{"formula": "tetragonal HgMgSe2", "sg": "I-42d", "case": "(110) surface plane, from the bulk band edges", "xc": "ML-HSE06", "ionisation energy [eV]": 6.37}
{"formula": "orthorhombic MgGa2O4", "sg": "Imma", "case": "(011) surface plane, from the bulk band edges", "xc": "ML-r2SCAN", "ionisation energy [eV]": 5.63}